Se₁₆Si₄Ta₁₅V₅ [P31m]; ML-r²SCAN; predicted Eg 0.0 eV
Ti3Si2AlV4 [P63/mmc]; ML-r²SCAN; predicted Eg 0.0 eV
Li6OS2 [I4/mmm]; ML-r²SCAN; predicted Eg 4.3 eV
Cu₂La₂Ni₄O₉ [P-4n2]; ML-r²SCAN; predicted Eg 0.2 eV
TiFe2Ni6Pt3 [Amm2]; ML-r²SCAN; predicted Eg 0.0 eV
H₅LuSr [Cmcm]; ML-r²SCAN; predicted Eg 1.5 eV
Sr2Pt2Fe [C2/c]; ML-r²SCAN; predicted Eg 0.0 eV
Al2SiGeO7 [P-1]; ML-r²SCAN+U; predicted Eg 4.9 eV
Mg₄PtRh₃Si₈ [P-42m]; ML-r²SCAN; predicted Eg 0.0 eV
Al3In16GaBi3C9 [Pmm2]; ML-r²SCAN; predicted Eg 0.0 eV
LuSiGeO6 [C2/c]; ML-r²SCAN+rVV10; predicted Eg 1.8 eV
Ag₆B₂Ca [Fmm2]; ML-r²SCAN+rVV10; predicted Eg 0.0 eV